NaV2Te4 (R-3, #148) | ML-DFT-r2SCAN | ρλ along the worst axis 174 ×10⁻¹⁶ Ω m²